Estimated by a model fitted to DFT

Q: What does surrogate r2SCAN give for migration of interstitial Hf in Si (Fd-3m) (diamond-cubic, charge +2)?
A: The long-range migration barrier is 1.98 eV.

Task: estimate the ML-r2SCAN result for Re on the Rh site paired with a Rh vacancy in Rh (fcc).
Answer: migration energy 1.99 eV

Q: What does ML-predicted r2SCAN give for interstitial N atoms [-3] in InP (zinc-blende)?
A: The hopping barrier for long-range diffusion is 1.7 eV.

Q: What does surrogate HSE06 give for mobile interstitial In [+3] in LaAlO3 (R-3c) (rhombohedral)?
A: The energy barrier for diffusion (excluding formation) is 1.24 eV.

Q: What does surrogate r2SCAN give for vacancy-mediated Te_O (V_O partner) [+2] in BeO (P63mc) (wurtzite)?
A: The long-range migration barrier is 4.12 eV.

Task: estimate the ML-predicted r2SCAN result for I hopping via vacancies in NiSi (Pnma) (orthorhombic, on Ni's site, paired with a vacancy of Ni).
Answer: migration barrier 2.4 eV

Q: What does ML-predicted HSE06 give for Pt on interstitial sites in the 0 charge state in In0.5Ga0.5As, with In and Ga in alternate (001) planes (the real alloy is mostly random)?
A: The migration barrier is 0.5 eV.

Q: What does ML-estimated HSE06 give for the -2 state of C_Cd–V_Cd pair in zinc-blende CdTe?
A: The migration barrier is 2.17 eV.